Machine-learning estimates, not calculations

At the ML-estimated HSE06 level, a complex of Be occupying one Zr site and N at an interstitial site at nearest-neighbour separation in HfZrO4 (Pc) (an ordered alloy) (remark: shallow levels aren't counted) shows a ε(0/-1) − E_V of 2.88 eV.
At the surrogate HSE06 level, a single N interstitial and substitutional Y on the Hf site on neighbouring sites in monoclinic HfO2 shows an association energy for Y_Hf(0) + N_i(+3) → Y_Hf–N_i(+3) of 0.71 eV.
According to ML-predicted HSE06, a phosphorus atom occupying an oxygen site next to interstitial beryllium in bixbyite In2O3 has a pair binding energy (P_O(+5) + Be_i(+2) → P_O–Be_i(+7)) of -2.63 eV.
At the estimated HSE06 level, a complex of Nb substituting for Ge and a F_i interstitial in hexagonal GeO2 shows a binding energy (positive if they attract) (between neutral defects) of 4.16 eV.
At the surrogate HSE06 level, Be on Ge's site next to interstitial vanadium (V, which isn't a vacancy) in zinc-blende SiGe (F-43m) (an ordered alloy) (remark: shallow levels aren't counted) shows an E(0/-) - E_VBM of 0.92 eV.
According to surrogate HSE06, substitutional W on the Zr site adjacent to vanadium at an interstitial site in baddeleyite (zirconium oxide) has a binding energy of the complex for neutral pair from neutral constituents (energy cost of separating the pair) of 0.72 eV.
At the ML-estimated HSE06 level, a complex of an O vacancy and a Fe atom at an interstitial site in rutile TiO2 (remark: shallow levels aren't counted) shows a transition level below conduction band (+5/+4) of 2.49 eV.
At the ML-estimated HSE06 level, vacancy-mediated Ca_Si (V_Si partner) in charge state +2 in SiC (P63mc) (4H) shows a rate-limiting migration barrier of 5.32 eV.
According to estimated HSE06, O at an interstitial site adjacent to La occupying one Ga site in beta-Ga2O3 has a pair binding energy at total charge -2 of 0.96 eV.
At the surrogate HSE06 level, lithium replacing an aluminum atom paired with tungsten on the aluminum site in wurtzite AlN (P63mc) (remark: shallow levels aren't counted) shows a distance of the -1/-2 level below the conduction band of 0.65 eV.
At the estimated HSE06 level, substitutional La on the Hf sublattice paired with a vacancy on the Si site in hafnon, HfSiO4 shows an energy gain upon La_Hf(+1) + v_Si(0) → La_Hf–v_Si(+1) of 1.85 eV.
At the estimated HSE06 level, Be on Ga's site next to interstitial N in wurtzite GaN (P63mc) shows a binding energy when E_F lies at the conduction band's bottom of 0.34 eV.